Estimates, from a fitted model

compound | ML-estimated elastic constant C33 [GPa]
Si5Se8, 64
S0.02Se0.98, 76
NiClF, 47
YCr, 100
Ga3B, 150
RbB3, 150
GeC, 410
SiCu2O4, 140